Machine-learning estimates for possibly hypothetical materials (not simulated directly):

- ScAgBi2 (space group P4/nmm): ML-r2SCAN+rVV10 reflectivity for light of wavelength 650 nm 59.5 %